Estimated by a model fitted to DFT

[ML-r2SCAN+rVV10] tetragonal Ir3Si(101) on orthorhombic WP2(010): work of separation = 3.17 J m⁻²
[ML-r2SCAN+rVV10] 3C-Ag(111) on orthorhombic Ta5B6(010): work of separation = 2.86 J m⁻²
[ML-r2SCAN+rVV10] I4/mcm Mo2B(101) on C2/m Ta2Te3(20-1): work of separation = 1.44 J m⁻²
[ML-r2SCAN+rVV10] P63mc MoN(10-10) on Fm-3m SrO(100) (remark: this method failed a lab check: work of separation): work of separation = 0.83 J m⁻²
[ML-r2SCAN+rVV10] hexagonal Ru2B3(10-12) on cubic LuS(100): work of separation = 2.61 J m⁻²
[ML-r2SCAN+rVV10] pyrite-type PdAs2(100) on hexagonal Tm(10-11): work of separation = 3.35 J m⁻²
[ML-r2SCAN+rVV10] full-Heusler Co2FeAl(110) on cubic Rb3AuO(110) (remark: this method failed a lab check: work of separation): work of separation = 0.47 J m⁻²
[ML-r2SCAN+rVV10] hexagonal Hf(0001) on rhombohedral CsICl2(10-11) (remark: this method failed a lab check: work of separation): work of separation = 2.54 J m⁻²